Estimates from a network trained on simulations for real and hypothetical materials

Calculations on C10H10S8 (P-1, #2) with ML-DFT-HSE06 yield a predicted band-gap energy of 2.32 eV.